| compound | space group | case | theory | remark | result |
|---|---|---|---|---|---|
| tetragonal Li$_2$CN$_2$ | #139 | point defect Fe$_{Li}$, in the growth regime where the defect forms most readily | ML-r2SCAN with HSE06 band edges | further charges may be stable | defect formation energy at mid-gap 2.7 eV |
| Cu2ZnSiTe4 | I-4 | interstitial H | an ML model of the study of a defect (r2SCAN, against HSE06's band edges) | further charges may be stable | defect formation energy (DFE) with E$_F$ at the center of the band gap, under defect-favoring growth conditions 1.6 eV |
| cubic YSc$_3$O$_6$ | #206 | point defect Te$_{Sc}$ | an ML model of the study of a defect (r2SCAN, against HSE06's band edges) | further charges may be stable | defect formation energy (DFE) with E$_F$ at the center of the band gap, under defect-favoring growth conditions 1.7 eV |
| tetragonal BeSiN$_2$ | #115 | point defect I$_{i}$ | an ML model of the study of a defect (r2SCAN, against HSE06's band edges) | further charges may be stable | defect formation energy (DFE) with E$_F$ at the center of the band gap, under defect-favoring growth conditions 8.7 eV |
| monoclinic Sc$_2$GeTe$_4$ | #12 | point defect Ce$_{Sc}$, in the growth regime where the defect forms most readily | ML-r2SCAN+rVV10 with HSE06 band edges | further charges may be stable | defect formation energy at mid-gap 0.8 eV |
| cubic ordered GaSb$_{0.125}$As$_{0.875}$ | #216 | point defect Fe$_{i}$ | an ML model of the study of a defect (r2SCAN, against HSE06's band edges) | further charges may be stable | defect formation energy (DFE) with E$_F$ at the center of the band gap, under defect-favoring growth conditions 2.3 eV |
| tetragonal SrNdAlO$_4$ | #107 | point defect Vac$_{Al}$, in the growth regime where the defect forms most readily | ML-r2SCAN with HSE06 band edges | further charges may be stable | defect formation energy at mid-gap 1.4 eV |
| orthorhombic SrLaInO$_4$ | #29 | point defect H$_{i}$, in the growth regime where the defect forms most readily | ML-r2SCAN with HSE06 band edges | further charges may be stable | defect formation energy at mid-gap 0.6 eV |
| monoclinic LaTaO$_4$ | #14 | point defect Ti$_{Ta}$ | an ML model of the study of a defect (r2SCAN, against HSE06's band edges) | further charges may be stable | defect formation energy (DFE) with E$_F$ at the center of the band gap, under defect-favoring growth conditions 0.3 eV |
| monoclinic GaAl$_2$As$_3$ | #9 | point defect Mg$_{Al}$, in the growth regime where the defect forms most readily | ML-r2SCAN with HSE06 band edges | further charges may be stable | defect formation energy at mid-gap 0.3 eV |
| monoclinic Y$_2$SiO$_5$ | #15 | point defect Cl$_{O}$, in the growth regime where the defect forms most readily | ML-r2SCAN with HSE06 band edges | further charges may be stable | defect formation energy at mid-gap 0.7 eV |
| rhombohedral CdAlAsSe | #160 | point defect In$_{Cd}$ | an ML model of the study of a defect (r2SCAN+rVV10, against HSE06's band edges, with one trapped carrier's self-interaction removed) | further charges may be stable | defect formation energy (DFE) with E$_F$ at the center of the band gap, under defect-favoring growth conditions 0.0 eV |